Rough figures, taken from calculations and perturbed at random

With approximate HSE06, we obtain for the nearest-neighbour configuration of one F atom in place of a host O atom and interstitial H in cubic Sc2O3 (space group Ia-3) a transition level for -1/-2 relative to the VBM of 5.9 eV.

Calculations on a complex of the N_O substitutional defect and Si at a site normally held by Hf at nearest-neighbour separation in HfZrO4 (space group Pc) (an ordered alloy) with approximate HSE06 yield a +2/-1 level, VBM-referenced of 2.13 eV.

With approximate HSE06, we obtain for the 1NN complex of a vacancy left by a missing Si atom with an empty N lattice site in beta-Si3N4 (space group P63/m) (remark: v_Si can rearrange into a lower defect) a pair binding energy at total charge -1 of 3.78 eV.

With approximate HSE06, we obtain for the As_Si-N_i complex in diamond cubic Si (space group Fd-3m) an energy lowering upon pairing, As_Si(+1) + N_i(-1) → As_Si–N_i(0) of 1.04 eV.

Calculations on vacancy-mediated hafnium diffusion in AlN (space group P63mc) (wurtzite, on Al's site, paired with a vacancy of Al, charge -2) with approximate HSE06 yield a migration barrier (in all three dimensions) of 2.86 eV.

Calculations on interstitially diffusing Au carrying total charge +3 in monoclinic ZrO2 with approximate r2SCAN yield a migration barrier (within the (1 0 0) plane) of 3.72 eV.

With approximate HSE06, we obtain for the nearest-neighbour pair of a vacancy left by a missing Hf atom and a vacant O site in polar orthorhombic HfO2 (space group Pca21) (remark: v_Hf–v_O(-4) may not be converged; v_Hf–v_O(-6) may not be converged) a transition level for -4/-6 relative to the VBM of 5.83 eV.

Calculations on the Ga vacancy beside Sn on the Ga site in wurtzite GaN with approximate HSE06 yield an energy gain upon Sn_Ga(+1) + v_Ga(-3) → Sn_Ga–v_Ga(-2) of 1.04 eV.

Calculations on C on O's site next to Mg on Al's site in α-Al2O3 with approximate HSE06 yield a position of the -1/-2 level above the VBM of 4.73 eV.

Calculations on a vacant O site beside a Sn atom occupying a Ga site in β-Ga2O3 with approximate HSE06 (remark: Sn_Ga–v_O(+3) has rearranged away from the named sites) yield a defect-pair binding energy for Sn_Ga(+1) + v_O(+2) → Sn_Ga–v_O(+3) of -0.85 eV.

With approximate HSE06, we obtain for the nearest-neighbour configuration of S substituting for P and Sn at a site normally held by In in zinc-blende InP a binding energy (positive if they attract) (S_P(+1) + Sn_In(+1) + 2 e⁻ → S_P–Sn_In(0)) of 0.05 eV.

Calculations on the C_Si substitutional defect in the first coordination shell of Al at a site normally held by Si in 4H-SiC with approximate HSE06 yield a binding energy (positive if they attract) (Al_Si(-1) + C_Si(0) → Al_Si–C_Si(-1)) of 0.21 eV.